{"compound": "Si/AlxGa1−xAs (x = 0.5625) on Ge(001)", "method": "ML-HSE06 + SOC", "remark": "this method failed a lab check", "E_c(Al0.5625Ga0.4375As) - E_c(Si) [eV]": 0.89}
{"compound": "In0.375Al0.625As0.375P0.625/InxAl1−xP (x = 0.5) on GaAs(110)", "method": "ML-HSE06 + SOC", "remark": "this method failed a lab check", "E_c(In0.5Al0.5P) - E_c(In0.375Al0.625As0.375P0.625) [eV]": 0.02}
{"compound": "InxGa1−xP (x = 0.625)/InxAl1−xP (x = 0.1875) on GaAs(001)", "method": "ML-HSE06 + SOC", "remark": "this method failed a lab check", "E_c(In0.1875Al0.8125P) - E_c(In0.625Ga0.375P) [eV]": -0.13}
{"compound": "AlAs0.5P0.5/Al0.6875Ga0.3125As0.3125P0.6875 on In0.1875Ga0.8125P(001)", "method": "ML-HSE06 + SOC", "remark": "this method failed a lab check", "E_c(Al0.6875Ga0.3125As0.3125P0.6875) - E_c(AlAs0.5P0.5) [eV]": 0.14}
{"compound": "Ge/ZnxCd1−xS (x = 0.1875) on Ge(110)", "method": "ML-HSE06 + SOC", "remark": "this method failed a lab check", "E_c(Zn0.1875Cd0.8125S) - E_c(Ge) [eV]": -0.39}
{"compound": "InxGa1−xAs (x = 0.8125)/In0.5Ga0.5As0.625Sb0.375 on Zn0.5625Mg0.4375Se(001)", "method": "ML-HSE06 + SOC", "remark": "this method failed a lab check", "E_c(In0.5Ga0.5As0.625Sb0.375) - E_c(In0.8125Ga0.1875As) [eV]": 0.37}
{"compound": "In0.625Ga0.375As0.6875P0.3125/Al0.875Ga0.125As0.125Sb0.875 on InP(110)", "method": "ML-HSE06 + SOC", "remark": "this method failed a lab check", "E_c(Al0.875Ga0.125As0.125Sb0.875) - E_c(In0.625Ga0.375As0.6875P0.3125) [eV]": 0.70}
{"compound": "GaAs0.3125Sb0.6875/Al0.6875Ga0.3125Sb on InP(001)", "method": "ML-HSE06 + SOC", "remark": "this method failed a lab check", "E_c(Al0.6875Ga0.3125Sb) - E_c(GaAs0.3125Sb0.6875) [eV]": 0.27}